Within ML-r²SCAN with HSE06 band edges, N-terminated diamond(001) covered by RhSb (remark: this method failed a lab check) is found to have an electron barrier height of 3.3 eV.

Within ML-r²SCAN with HSE06 band edges, Si(111) covered by Pd, with interfacial Al (remark: this method failed a lab check) is found to have an electron barrier height of 0.6 eV.

Within ML-r²SCAN with HSE06 band edges, c-BN(001) covered by Sc2Pt (remark: this method failed a lab check) is found to have an electron barrier height of 3.4 eV.

Si(001) covered by Zr6FeAl2 was studied in ML-r²SCAN with HSE06 band edges (remark: this method failed a lab check), where its electron barrier height equals 0.2 eV.

InAlAs2(001) covered by Ti2N was studied in ML-r²SCAN with HSE06 band edges (remark: this method failed a lab check), where its electron barrier height equals 0.5 eV.

Ge(111) covered by YGa6 was studied in ML-r²SCAN with HSE06 band edges (remark: this method failed a lab check), where its electron barrier height equals 0.4 eV.

Within ML-r²SCAN with HSE06 band edges, YIn on O-terminated diamond(001) (remark: this method failed a lab check) is found to have an electron barrier height of 4.2 eV.

c-BN(110) covered by RhBi was studied in ML-r²SCAN with HSE06 band edges (remark: this method failed a lab check), where its electron barrier height equals 2.5 eV.

Within ML-r²SCAN with HSE06 band edges, AlN(0001) covered by BaSi6 (remark: this method failed a lab check) is found to have an electron barrier height of 1.7 eV.

ZnSe(001) covered by RuGa was studied in ML-r²SCAN with HSE06 band edges (remark: this method failed a lab check), where its electron barrier height equals 1.2 eV.

InP(110) covered by LuB2 was studied in ML-r²SCAN with HSE06 band edges (remark: this method failed a lab check), where its electron barrier height equals 0.3 eV.

Within ML-r²SCAN with HSE06 band edges, ZnSe(001) covered by YCu2 (remark: this method failed a lab check) is found to have an electron barrier height of 0.6 eV.

InAlAs2(001) covered by TiP was studied in ML-r²SCAN with HSE06 band edges (remark: this method failed a lab check), where its electron barrier height equals 0.6 eV.

Si(001) covered by Sc5Si3, with interfacial Be was studied in ML-r²SCAN with HSE06 band edges (remark: this method failed a lab check), where its electron barrier height equals 0.2 eV.

Within ML-r²SCAN with HSE06 band edges, β-Ga2O3(-201) covered by V3B2 (remark: this method failed a lab check) is found to have an electron barrier height of -0.2 eV.

Within ML-r²SCAN with HSE06 band edges, ZrB2 on AlN(0001) (remark: this method failed a lab check) is found to have an electron barrier height of 3.5 eV.

Within ML-r²SCAN with HSE06 band edges, 6H-SiC(000-1) covered by Ti2In5 (remark: this method failed a lab check) is found to have an electron barrier height of 1.5 eV.

Within ML-r²SCAN with HSE06 band edges, Si(110) covered by Sc3RuC4 (remark: this method failed a lab check) is found to have an electron barrier height of 0.4 eV.

Within ML-r²SCAN with HSE06 band edges, Ti3Cu4 on c-BN(110) (remark: this method failed a lab check) is found to have an electron barrier height of 3.2 eV.

AlSb(110) covered by Nb3Pt was studied in ML-r²SCAN with HSE06 band edges (remark: this method failed a lab check), where its electron barrier height equals 0.9 eV.

InGaAs2(001) covered by Mo2N was studied in ML-r²SCAN with HSE06 band edges (remark: this method failed a lab check), where its electron barrier height equals -0.1 eV.

Within ML-r²SCAN with HSE06 band edges, GaN(0001) covered by LaC2 (remark: this method failed a lab check) is found to have an electron barrier height of 0.4 eV.

AlGaAs2(001) covered by HfGa3 was studied in ML-r²SCAN with HSE06 band edges (remark: this method failed a lab check), where its electron barrier height equals 0.8 eV.

Si(111) covered by Ca5Au2 was studied in ML-r²SCAN with HSE06 band edges (remark: this method failed a lab check), where its electron barrier height equals 0.4 eV.

Within ML-r²SCAN with HSE06 band edges, NbCr2 on N-terminated diamond(001) (remark: this method failed a lab check) is found to have an electron barrier height of 3.4 eV.

Within ML-r²SCAN with HSE06 band edges, Ge(110) covered by Ti3Pt5 (remark: this method failed a lab check) is found to have an electron barrier height of 0.6 eV.

Within ML-r²SCAN with HSE06 band edges, SiGe(110) covered by ScGa2 (remark: this method failed a lab check) is found to have an electron barrier height of 0.5 eV.

ZnO(000-1) covered by ScAl3 was studied in ML-r²SCAN with HSE06 band edges (remark: this method failed a lab check), where its electron barrier height equals -0.1 eV.

Within ML-r²SCAN with HSE06 band edges, ZnO(0001) covered by Pt3Ga (remark: this method failed a lab check) is found to have an electron barrier height of 0.5 eV.

4H-SiC(0001) covered by Nb2Se3 was studied in ML-r²SCAN with HSE06 band edges (remark: this method failed a lab check), where its electron barrier height equals 0.6 eV.

GaN(000-1) covered by Mo8P5 was studied in ML-r²SCAN with HSE06 band edges (remark: this method failed a lab check), where its electron barrier height equals 0.6 eV.